All results below come from a machine-learned surrogate that estimates what the named method would give; none is a calculation or measurement. Some random noise has been added.

With the ML-r2SCAN functional, the segregation energy (best interface site versus semiconductor bulk, negative values favour pile-up) for the YSb (rock salt)/Si(001) heterointerface hosting interstitial Zn (remark: an idealized interface) works out to -2.17 eV.
Property: energy of segregation (dopant at the optimal interface site minus dopant in the semiconductor); system: Ga at a site normally held by Ge at an interface site in the TaPd3/Ge(001) stack (remark: an idealized interface); ML-r2SCAN value: -0.62 eV.
Within ML-r2SCAN, the segregation energy (minimum dopant energy over interface sites minus its energy within the semiconductor) for one Se atom in place of a host Ge atom in the interfacial region of TiN/Ge(001) (remark: an idealized interface) comes to -3.7 eV.
Entry for the S-on-Ge substitution in the interfacial region of NiSi/Ge(110) (remark: an idealized interface): ML-r2SCAN segregation energy (dopant energy at the best interface site minus that inside the semiconductor) = -2.24 eV.
Q: What is the ML-r2SCAN interfacial segregation energy (energy at the preferred interface site, taking the semiconductor interior as zero) for the Pd2Si/SiGe(110) interface with P on a host lattice site (remark: an idealized interface)? A: about -1.2 eV.
For Sn occupying one Ge site at the buried interface of Ti-covered Ge(001) (remark: an idealized interface), the segregation energy (minimum dopant energy over interface sites minus its energy within the semiconductor) expected from ML-r2SCAN is -0.8 eV.
When Ga on a host lattice site at the interface between ZrNi3 (relaxed from COD 1523228) and Si(001) (remark: an idealized interface) is treated with ML-r2SCAN, the segregation energy (dopant energy at the best interface site minus that inside the semiconductor) is -1.0 eV.
In the ML-r2SCAN description of In occupying one Ge site at the interface between IrSn2 and Ge(110) (remark: an idealized interface), the segregation energy (dopant energy at the best interface site minus that inside the semiconductor) is -0.99 eV.
The value we adopt for the ML-r2SCAN bulk-to-interface transfer energy (dopant energy at the best interface site minus that in the semiconductor) of a single S atom replacing Ge where Rh2Sn meets Ge(001) (remark: an idealized interface) is about -1.9 eV.
Question: For one Zn atom in an interstitial position at the interface of Si(001) with an overlayer of Ti2N (remark: an idealized interface), what is the best-site segregation energy in ML-r2SCAN? Answer: -2.14 eV.
Here the interfacial segregation energy for the Na_i defect where Os (hcp) meets Si(111) (remark: an idealized interface) is given by ML-r2SCAN as about -0.51 eV.
The ML-r2SCAN data give the segregation energy (minimum dopant energy over interface sites minus its energy within the semiconductor) for a single Pd interstitial in the interfacial region of amorphous Sc0.9Hf0.1O1.55/Si(001) (remark: an idealized interface; a learned potential made the glass) as -1.1 eV.
When a single Ga atom replacing Si at the interface of Si(001) with an overlayer of NbNi3 (relaxed from COD 1522733) (remark: an idealized interface) is treated with ML-r2SCAN, the dopant segregation energy (positive if the dopant prefers the semiconductor interior to every interface site) is about -0.7 eV.
